Rough figures, taken from calculations and perturbed at random

1. InGaZnO4 (space group P2/m), Si on Ga's site next to a vacancy of Zn, an ordered alloy: approximate hybrid DFT (HSE06) (remark: the host may rearrange around Si_Ga–v_Zn(+2); a lower state of Si_Ga–v_Zn(+2) may be missing; the host may rearrange around v_Zn(+1); a lower state of v_Zn(+1) may be missing) binding energy (positive if they attract) (Si_Ga(+1) + v_Zn(+1) → Si_Ga–v_Zn(+2)) 0.31 eV
2. monoclinic zirconia (space group P21/c), fluorine-titanium pair (F_i–Ti_Zr): approximate hybrid DFT (HSE06) (remark: Ti_Zr–F_i can rearrange into a lower defect; F_i can rearrange into a lower defect) binding energy (positive if they attract) (Ti_Zr(0) + F_i(-1) → Ti_Zr–F_i(-1)) 0.29 eV
3. baddeleyite-type hafnium oxide, scandium-aluminum pair (Sc_Hf–Al_Hf): approximate hybrid DFT (HSE06) (remark: the host may rearrange around Al_Hf–Sc_Hf(0)) binding energy (positive if they attract) (between neutral defects) 1.53 eV